Estimated by a model fitted to DFT

crystal & symmetry & case & theory & result \\
\hline
4H-SiC & P6_3mc, hexagonal & Al–Be defect pair (Al_C–Be_C) & estimated DFT-HSE06 & binding energy (positive if they attract) (Al_C(+1) + Be_C(+1) → Al_C–Be_C(+2)) 1.7 eV \\
α-quartz SiO2 & P3_221, trigonal & Ge–Cu defect pair (Ge_Si–Cu_i) & ML-predicted DFT-HSE06 & binding energy (positive if they attract) (Ge_Si(0) + Cu_i(+2) → Ge_Si–Cu_i(+2)) 0.04 eV \\
diamond cubic Si & Fd-3m, cubic & Ge–W defect pair (Ge_Si–W_Si) & ML-estimated DFT-HSE06 & binding energy (positive if they attract) (Ge_Si(0) + W_Si(+2) → Ge_Si–W_Si(+2)) 0.11 eV \\
beta-Si3N4 & P63/m & Mg on Si's site next to interstitial Mn & ML-DFT-HSE06 & binding energy (positive if they attract) (Mg_Si(0) + Mn_i(+2) → Mg_Si–Mn_i(+2)) 2.74 eV \\